Estimated by a model fitted to DFT

Q: What does ML-r²SCAN+rVV10 give for V(110) on B-ended Mo2B(001) (CuAl2 structure) (remark: this method has passed no lab check, and failed one on pairs that react)?
A: The work of separation is 5.67 J/m².

Task: estimate the ML-r²SCAN+rVV10 result for an Im-3m Na(110)/Im-3m Li(100) junction.
Answer: work of separation 0.66 J/m²

Q: What does ML-r²SCAN+rVV10 give for a P6/mmm NbAu2(10-10)/C2/c Nb2O5(100) junction (remark: this method failed a lab check: work of separation)?
A: The work of separation is 2.76 J/m².

Task: estimate the ML-r²SCAN+rVV10 result for a Pm-3m ThTe(110)/Fddd BaAu2P4(001) junction (remark: this method failed a lab check: work of separation).
Answer: work of separation 2.08 J/m²

Q: What does ML-r²SCAN+rVV10 give for a Cmc2_1 SrBi2Ta2O9(100)/R-3 CaSnO3(10-14) junction?
A: The work of separation is 1.62 J/m².

Task: estimate the ML-r²SCAN+rVV10 result for Pm-3m TiTc(100) on Pm-3m SmRh(100).
Answer: work of separation 4.75 J/m²

Task: estimate the ML-r²SCAN+rVV10 result for a P4/nmm SnO(001)/I-42d CaGeN2(001) junction.
Answer: work of separation 0.8 J/m²

Q: What does ML-r²SCAN+rVV10 give for P-3m1 Ti2O(0001) on Fm-3m Al(110)?
A: The work of separation is 3.67 J/m².

Task: estimate the ML-r²SCAN+rVV10 result for an I4/mmm NbPd3(101)/P-3m1 SrZn2P2(0001) junction (remark: this method failed a lab check: work of separation).
Answer: work of separation 3.01 J/m²

Task: estimate the ML-r²SCAN+rVV10 result for a P4/mmm NbIr(101)/Pm-3m ScAl3(111) junction.
Answer: work of separation 4.35 J/m²

Q: What does ML-r²SCAN+rVV10 give for the Pb(111)–ThO2(110) interface (remark: this method failed a lab check: a work of adhesion's change between two substrates)?
A: The work of separation is 0.58 J/m².

Q: What does ML-r²SCAN+rVV10 give for Cmcm TlI(001) on F-43m TmNiSb(100)?
A: The work of separation is 1.01 J/m².